compound & symmetry & method & volume-specific absorption cross-section σ_abs/V of a small sphere in H₂O (400–700 nm) [μm²/μm³] \\
\hline
LaAl₂FeNiGe₃ & No. 119 & ML-r2SCAN meta-GGA & 12.8 \\
O2AgGe8 & P-4m2 & ML-r2SCAN meta-GGA & 11.0 \\
HoGeSn & No. 189 & ML-r2SCAN meta-GGA & 12.4 \\
LaPt₁₂ & No. 139 & ML-r2SCAN meta-GGA & 14.7 \\
SrMg₂Ga & No. 63 & ML-r2SCAN meta-GGA & 16.5 \\
Ba₃Ni₁₁ & No. 71 & ML-r2SCAN meta-GGA & 18.0 \\
BaGaBiSc & No. 129 & ML-r²SCAN+rVV10 & 15.9 \\
La₁₇As₂P₇Se₇ & No. 6 & ML-r²SCAN+rVV10 & 8.12 \\